Machine-learning estimates, not calculations

Formula	Theory	Work of interfacial separation [J/m2]
SnF₃(100) [Fm-3m] grown on HfS₂(0001) [P-3m1]	surrogate r2SCAN+rVV10	0.2
Zr₃O(10-11) [R-3c] grown on Pd₄Se(100) [P-42₁c]	surrogate r2SCAN+rVV10	4.7